Learned estimates of DFT results for real and hypothetical materials (not simulated directly)

ML-HSE06 hybrid DFT run on melt-quenched amorphous Si53Te22S20Ga5 (remark: a learned potential made the glass) finished: estimated E_gap (excl. tail states) = 1.96 eV
ML-HSE06 hybrid DFT run on amorphous Ta54Y31Sc15 oxynitride with 36% N (remark: a learned potential made the glass) finished: estimated bandgap with tail states = 3.56 eV